Neural-network predictions for materials that may not exist (not simulated directly)

ML-r²SCAN run on Ni4InSb in P-42m, #111 finished: predicted E_g = 0.00 eV
ML-r²SCAN run on NbAgGePbO6 in C2/m finished: B_0 = 137 GPa
ML-HSE run on InGaO3 in P63/mmc, #194, substitutional Mg on the Ga site (Mg_Ga) (remark: further charges may be stable) finished: E(1+/0) - E_VBM = 0.41 eV
ML-r²SCAN+rVV10 run on Tl4SiMo2S9 in P21/c, #14, at T = 300 K finished: lattice thermal conductivity without isotope scattering = 0.35 W/mK
an ML model of the study of adsorption in HSE06+D4 (starting from r²SCAN+rVV10's structures) run on NiPd3 in Pm-3m, (111) surface finished: E_ads of CO (HSE06+D4) = -1.95 eV
ML-r²SCAN run on V4MoMn3 in P4/mmm, #123 finished: enthalpy of formation = -0.15 eV atom⁻¹
ML-HSE run on Sr3ZnNb2O9 in P-3m1, N on O's site (remark: further charges may be stable) finished: E(0/1-) - E_VBM = 1.47 eV
ML-r²SCAN+rVV10 run on amorphous 89SiO2·8ZrO2·3HfO2 (remark: a learned potential made the glass) finished: Young's modulus = 67 GPa